Task: estimate the ML-r2SCAN with HSE06 band edges result for a native oxygen interstitial in SrCuO2 (P6_3/mmc, hexagonal) (in the growth regime where the defect forms most readily) (remark: further charges may be stable).
Answer: formation energy with the Fermi level at midgap 1.0 eV